* HfZrMoZn (space group P4mm, tetragonal): ML-r2SCAN meta-GGA free-carrier plasma frequency 4.69 eV